Estimated by a model fitted to DFT

Within ML-r2SCAN+rVV10, MoO2(100) [P42/mnm] on top of ThNiSn(110) [F-43m] (remark: this method failed a lab check: work of separation) is found to have a work of separation of 1.8 J m-2.
Mo2C(101) [Pbcn] on top of ThRh3(111) [Pm-3m] was studied in ML-r2SCAN+rVV10, where its work of separation equals 3.85 J m-2.